Estimates, from a fitted model

For each compound: ML-estimated lattice parameter c [Å]; ML-estimated mean atomic volume [Å³ per atom]; ML-estimated characteristic Debye temperature [K]; ML-estimated formation enthalpy [eV/atom]
SnPCS5 (P31, No. 144): 10.84 23.5 201 -0.22
Sm2Ba (I4/mcm, No. 140): 14.03 42.4 130 -0.02
Pt5ErAs (P4/mmm, No. 123): 7.26 16.52 257 -0.76
Cd0.39Mg0.61CO3 (R-3c): 17.96 10.12 531 -2.0
Ti2Ag4Ge3O12 (R-3, No. 148): 12.77 12.43 330 -1.8
Be3.99Pt0.01B (P4/nmm, No. 129): 6.95 7.98 1127 -0.06
Re3Te7Br7 (P31c, No. 159): 8.86 30.6 138 -0.30
NiAlLa3Se7 (P63, No. 173): 6.04 25.1 234 -1.7